Learned estimates of DFT results for possibly hypothetical materials.

ML-r2SCAN meta-GGA run on TiNbCu4 (space group No. 71) finished: mean atomic volume = 13.2 Å³ per atom
ML-r2SCAN meta-GGA run on Rb4La3PuO8 (space group P-1) finished: mean atomic volume = 19.9 Å³ per atom
ML-r2SCAN+rVV10 run on cesium antimony bromide (space group No. 164) finished: mean atomic volume = 37.1 Å³ per atom
ML-r2SCAN+rVV10 run on Mg3Ta2O8 (space group C2/c) finished: mean atomic volume = 12.1 Å³ per atom
ML-r2SCAN meta-GGA run on ordered Mg1.5Cd1.5P2 (space group No. 221) finished: mean atomic volume = 20.7 Å³ per atom
ML-r2SCAN meta-GGA run on RuIrSb2Te2 (space group No. 14) finished: mean atomic volume = 22.8 Å³ per atom
ML-r2SCAN+rVV10 run on Ge3AsSe6 (space group No. 11) finished: mean atomic volume = 24.2 Å³ per atom
ML-r2SCAN meta-GGA run on Y3Fe2Pd2 (space group No. 65) finished: mean atomic volume = 20.7 Å³ per atom
ML-r2SCAN meta-GGA run on trisodium phosphate (space group No. 198) finished: mean atomic volume = 12.5 Å³ per atom
ML-r2SCAN meta-GGA run on SnPo2O6 (space group No. 14) finished: mean atomic volume = 14.8 Å³ per atom
ML-r2SCAN meta-GGA run on Ta3PtGe2C (space group No. 63) finished: mean atomic volume = 15.2 Å³ per atom
ML-r2SCAN meta-GGA run on Cu4F3 (space group Amm2) finished: mean atomic volume = 13.0 Å³ per atom
ML-r2SCAN+rVV10 run on AgMn2PS4 (space group P-1) finished: mean atomic volume = 19.7 Å³ per atom
ML-r2SCAN meta-GGA run on RhRuZnIn (space group No. 216) finished: mean atomic volume = 14.8 Å³ per atom
ML-r2SCAN+rVV10 run on Pb3Rh2Se3 (space group No. 148) finished: mean atomic volume = 23.6 Å³ per atom
ML-r2SCAN meta-GGA run on TlCdB5O10 (space group P21/c) finished: mean atomic volume = 9.84 Å³ per atom
ML-r2SCAN meta-GGA run on TeSO6 (space group No. 2) finished: mean atomic volume = 12.8 Å³ per atom
ML-r2SCAN meta-GGA run on VCoMg (space group No. 11) finished: mean atomic volume = 14.7 Å³ per atom
ML-r2SCAN meta-GGA run on RaTeO3 (space group No. 90) finished: mean atomic volume = 20.2 Å³ per atom
ML-r2SCAN meta-GGA run on SrMg10Pt2 (space group No. 69) finished: mean atomic volume = 21.7 Å³ per atom
ML-r2SCANh run on Ba3MgBe5As6 (space group No. 2) finished: mean atomic volume = 21.4 Å³ per atom
ML-HSE06+D3 run on Cd2Sn2Sb3P (space group No. 5) finished: mean atomic volume = 30.3 Å³ per atom
ML-r2SCAN meta-GGA run on TiAuGa2 (space group No. 63) finished: mean atomic volume = 16.5 Å³ per atom
ML-r2SCAN meta-GGA run on VMoGe (space group No. 31) finished: mean atomic volume = 14.6 Å³ per atom